Predictions of a model fitted to DFT (not calculations):

When Ni and Ge on each other's sites in Be3AlNi3Ge in P63mc (charge: 0) is calculated with ML-DFT-r2SCAN, the swap energy ΔE_swap for two nearby atoms is 1.26 eV.
When triclinic Cu16 Ga15 Mo1 S8 Se24 in P1 is calculated with ML-DFT-r2SCAN, the B0 is 71 GPa.
When the junction between ZnTe and In₀.₈₇₅Ga₀.₁₂₅As₀.₈₁₂₅Sb₀.₁₈₇₅ (substrate: Zn₀.₀₃Cd₀.₉₇S(001)) is calculated with ML-HSE06 with spin–orbit coupling (remark: this method failed a lab check), the valence band offset Ev(ZnTe) − Ev(In₀.₈₇₅Ga₀.₁₂₅As₀.₈₁₂₅Sb₀.₁₈₇₅) is -0.26 eV.
We ran ML-r2SCAN with HSE06 band edges on the point defect P_O in monoclinic Ge4 O6 S1 Te1 Zn4 in Cm (remark: further charges may be stable) and found that its (0/-) thermodynamic transition level above the valence band edge is 0.44 eV.
We ran ML-DFT-HSE06 on Bi16Sn15WO56 in P-1 and found that its predicted Eg is 1.17 eV.
We ran ML-DFT-PBEsol on ZrPSn in P4/nmm and found that its B0 is 108 GPa.
We ran ML-r2SCAN+rVV10 on Hf₅Ge₃(101̄1)/CaMg₂As₂(0001) (remark: this method failed a lab check) and found that its work per unit area to separate the interface into two free surfaces is 1.73 J m⁻².
We ran ML-DFT-r2SCAN on a dilute Mn solute in Nb in Im-3m and found that its heat of solution ΔH_sol from the pure element is 0.19 eV.
When rhombohedral Ba7 Ca1 O12 Pt2 in R32 is calculated with ML-DFT-r2SCAN, the ΔHf is -2.44 eV per atom.
We ran ML-DFT-r2SCAN on orthorhombic Cu4 Ni1 Sr5 in Cmcm and found that its rigidity modulus is 14.9 GPa.
When the point defect Cu_Al in tetragonal Ag1 Al2 Cu1 S4 in I4̄ is calculated with ML-DFT-HSE06 (remark: further charges may be stable), the (0/-) thermodynamic transition level above the valence band edge is 0.67 eV.
When Cu(111) on CuAlO2(01−12) (delafossite structure) is calculated with ML-r2SCAN+rVV10 with HSE06 band edges, the n-type Schottky barrier height is 1.69 eV.
We ran an ML model of a dielectric-dependent hybrid with spin–orbit coupling on the junction between SrHfO₃ and LaY₀.₂₅Sc₀.₇₅O₃ (substrate: PbHf₀.₇₅Ti₀.₂₅O₃(001)) (remark: this method failed a lab check) and found that its valence band offset Ev(SrHfO₃) − Ev(LaSc₀.₇₅Y₀.₂₅O₃) is -0.52 eV.
When W2B on 4H-SiC(000-1) is calculated with ML-DFT-r2SCAN, the areal energy density of the interface is 2.84 J m⁻².
We ran ML-r2SCAN+rVV10 with HSE06 band edges on the PbTe(110)/MgMoO₄(110) heterojunction and found that its valence band offset Ev(PbTe) − Ev(MgMoO₄) is 3.42 eV.
When a dilute Sc solute in Sn in I41/amd is calculated with ML-DFT-r2SCAN, the heat of solution ΔH_sol from the pure element is -0.62 eV.